ML-DFT-r2SCAN gives cubic Ir2ScAl [Fm-3m, cubic] a plasma frequency of 1.69 eV.
ML-DFT-r2SCAN predicts that Si0.72Zr0.22Mg0.06O1.798N0.095 glass (remark: a learned potential made the glass) has a static dielectric constant of 6.70.
ML-r2SCAN+rVV10 with HSE06 band edges gives rosiaite-type PbSb2O6(10-11)/orthorhombic SrHfO3(010) a valence offset (film less substrate) of 0.59 eV.
ML-DFT-r2SCAN predicts that one aluminum and one strontium atom with their lattice sites swapped in triclinic Ba3SrAl8C8 [P-1, triclinic] (charge: 0) has an energy to exchange two nearby atoms of 4.02 eV.
ML-r2SCAN with HSE06 band edges predicts that YCo3 on AlGaSb2(110) (remark: this method failed a lab check) has an electron barrier of 0.28 eV.
ML-r2SCAN+rVV10 predicts that bilayer CuF(OH) (remark: this method failed a lab check) has a work of separation of 0.862 J/m².
ML-r2SCAN with HSE06 band edges predicts that a Mg self-interstitial (Mg_i) in orthorhombic Mg2ZnTe3 [Cmc2_1, orthorhombic] (at the allowed chemical potentials that minimize its formation energy) (remark: further charges may be stable) has a formation energy with Fermi level in mid gap of 1.73 eV.
ML-r2SCAN+rVV10 predicts that Pm-3m BaZrO3(100) on I-42m Ag2ZnSnS4(110) (remark: this method failed a lab check) has a work of separation of 0.79 J/m².